# Output of a DFT surrogate for possibly hypothetical materials (not first-principles results)

Calculations on amorphous Hf0.9Si0.1O1.22N0.52 on 4H-SiC with ML-r2SCAN with hybrid band edges (remark: a learned potential made the glass; this method failed a lab check) yield a CBO (Hf0.9Si0.1O1.22N0.52 minus 4H-SiC) of 0.4 eV. With ML-r2SCAN+U, we obtain for a ZnGeO2(10-1) slab (P2_1) an ionization potential (IP) of 5.7 eV.